Estimated by a model fitted to DFT

surrogate r2SCAN+rVV10 gives the Re(0001)–Al-terminated Ti2AlC(0001) (211 MAX structure) interface (remark: this method has passed no lab check, and failed one on pairs that react) a work of separation of 4.18 J/m². surrogate r2SCAN+rVV10 gives Im-3m W(110) on Pca21 CoAsS(010) (remark: this method failed a lab check: work of separation) a work of separation of 2.93 J/m². surrogate r2SCAN+rVV10 gives the Y(0001)–Y-terminated YB2(0001) (aluminium diboride structure) interface (remark: this method has passed no lab check, and failed one on pairs that react) a work of separation of 1.92 J/m². surrogate r2SCAN+rVV10 gives Pnma Ru2Si(010) on Immm CsS(101) (remark: this method failed a lab check: work of separation) a work of separation of 1.22 J/m². surrogate r2SCAN+rVV10 gives a delafossite PtCoO2(01-12)/face-centered cubic Al(110) stack a work of separation of 2.79 J/m². surrogate r2SCAN+rVV10 predicts that a cubic SrHg(110)/cubic Co2MnSi(110) stack has a work of separation of 2.26 J/m². surrogate r2SCAN+rVV10 predicts that Fd-3m Ti2C(111) on P63/mmc Tb(0001) has a work of separation of 3.41 J/m². surrogate r2SCAN+rVV10 predicts that a cubic MgPd(100)/tetragonal Ta2Si(211) stack has a work of separation of 3.6 J/m². surrogate r2SCAN+rVV10 predicts that a hexagonal Dy(10-10)/body-centered cubic Li(110) stack has a work of separation of 1.35 J/m². surrogate r2SCAN+rVV10 predicts that a hexagonal Nb3Se4(10-10)/B1 NaH(100) stack (remark: this method failed a lab check: work of separation) has a work of separation of 1 J/m². surrogate r2SCAN+rVV10 predicts that a tetragonal WB(001)/monoclinic CuNbO3(110) stack (remark: this method failed a lab check: work of separation) has a work of separation of 1.53 J/m². surrogate r2SCAN+rVV10 gives a tetragonal BaAu2O4(100)/orthorhombic BaCO3(001) stack a work of separation of 0.73 J/m². surrogate r2SCAN+rVV10 gives Fm-3m Rh(100) on I-42d MgSiAs2(001) (remark: this method failed a lab check: work of separation) a work of separation of 3.51 J/m². surrogate r2SCAN+rVV10 predicts that an orthorhombic V6Si5(110)/monoclinic MoO2(10-1) stack has a work of separation of 2.5 J/m². surrogate r2SCAN+rVV10 gives an α-CaF2(111)/trigonal MgBe2N2(0001) stack a work of separation of 0.52 J/m². surrogate r2SCAN+rVV10 gives an AlB2-type YbSi2(11-20)/orthorhombic AlO2H(100) stack (remark: this method failed a lab check: work of separation) a work of separation of 0.74 J/m². surrogate r2SCAN+rVV10 gives Fm-3m Ir2P(110) on Fm-3m Co2FeGa(100) a work of separation of 4.28 J/m². surrogate r2SCAN+rVV10 predicts that a cubic YB12(111)/trigonal SrGeTeO6(11-20) stack (remark: this method failed a lab check: work of separation) has a work of separation of 2.69 J/m². surrogate r2SCAN+rVV10 gives an orthorhombic PtGe2(010)/tetragonal NbP(001) stack a work of separation of 3.13 J/m². surrogate r2SCAN+rVV10 gives an orthorhombic ZnCl2(010)/defect chalcopyrite ZnIn2Te4(100) stack a work of separation of 0.6 J/m². surrogate r2SCAN+rVV10 predicts that Fm-3m PtIn2(110) on Fm-3m LaMg3(110) has a work of separation of 2.08 J/m². surrogate r2SCAN+rVV10 gives a cubic TiRu(110)/marcasite-type NiSb2(010) stack a work of separation of 2.6 J/m². surrogate r2SCAN+rVV10 gives Sr(001) on GeO2(100) (rutile structure) (remark: this method failed a lab check: a work of adhesion's change between two substrates) a work of separation of 2.41 J/m². surrogate r2SCAN+rVV10 gives a hexagonal NbSe2(0001)/tetragonal TiAlN2(001) [rock salt (100)] stack a work of separation of 1.96 J/m². surrogate r2SCAN+rVV10 predicts that Pmmn Cu3Sn(001) on P63mc BeO(10-10) (remark: this method failed a lab check: work of separation) has a work of separation of 0.77 J/m². surrogate r2SCAN+rVV10 gives a tetragonal BaTiO3(110)/tetragonal CdSiAs2(101) stack a work of separation of 0.62 J/m². surrogate r2SCAN+rVV10 gives P21/m MoTe2(001) on P63/mmc Mo2GaC(10-10) a work of separation of 0.83 J/m². surrogate r2SCAN+rVV10 gives a cubic LaH2(111)/monoclinic TaS3(10-2) stack a work of separation of 1.72 J/m². surrogate r2SCAN+rVV10 predicts that Im-3m Nb(100) on Fd-3m LaRh2(110) has a work of separation of 4.21 J/m². surrogate r2SCAN+rVV10 gives a CaFe2O4-type SrY2O4(001)/cubic Ca3SnO(110) stack a work of separation of 0.97 J/m². surrogate r2SCAN+rVV10 predicts that Fm-3m Rb2Se(110) on P41212 SiO2(100) has a work of separation of 1.6 J/m². surrogate r2SCAN+rVV10 gives a cubic HfRu(110)/cubic RhSi(110) stack a work of separation of 4.3 J/m².